Rough figures, taken from calculations and perturbed at random

Crystal, Symmetry, System, Functional, Energy of the +4/+2 transition above the valence band top [eV]
HfO2, Pca21, F on O's site next to N on O's site, approximate HSE06, 0.96